At the ML-r²SCAN level, a neutral O vacancy in NaBiW2O8 (space group P2/c) (O-rich) shows a defect formation energy of 4.58 eV. At the ML-r²SCAN level, a neutral missing In atom (V_In) in orthorhombic InY3C3 (space group Pmma) (indium-rich environment) shows a defect formation energy of 1.65 eV. At the ML-r²SCAN level, a neutral missing F atom (V_F) in rhombohedral HfRaF6 (space group R-3m) (fluorine-rich environment) shows a defect formation energy of 6.74 eV. According to ML-r²SCAN, a neutral missing Mg atom (V_Mg) in tetragonal Rh9Cu4Mg2Th2 (space group I4/mmm) (magnesium-rich environment) has a defect formation energy of 2.99 eV. At the ML-r2SCAN+rVV10 level, a neutral missing Te atom (V_Te) in orthorhombic CdFr2Te2 (space group Ibam) (tellurium-rich environment) shows a defect formation energy of 2.76 eV. At the ML-r²SCAN level, a neutral missing P atom (V_P) in hexagonal SnAl4Hf2Sr2P3 (space group P63/mmc) (phosphorus-rich environment) shows a defect formation energy of 3.76 eV. At the ML-r²SCAN level, a neutral missing Mg atom (V_Mg) in tetragonal MgBa2 (space group I4/mmm) (magnesium-rich environment) shows a defect formation energy of 0.47 eV. According to ML-r²SCAN, a neutral missing O atom (Va_O) in monoclinic AgZnV2KO6 (space group Pm) (oxygen-rich environment) has a defect formation energy of 4.10 eV. According to ML-r²SCAN, a neutral N vacancy in CaIrN (space group P42/mmc) (N-rich) has a defect formation energy of 3.07 eV. At the ML-r²SCAN level, a neutral missing Hf atom (V_Hf) in orthorhombic Al15ScZr5Hf (space group Immm) (hafnium-rich environment) shows a defect formation energy of 2.53 eV. According to ML-r²SCAN, a neutral missing Co atom (V_Co) in monoclinic TiCo2Nb (space group P21/c) (cobalt-rich environment) has a defect formation energy of 1.76 eV. At the ML-r²SCAN level, a neutral O vacancy in ZnGe2O5 (space group P-1) (O-rich) shows a defect formation energy of 3.96 eV.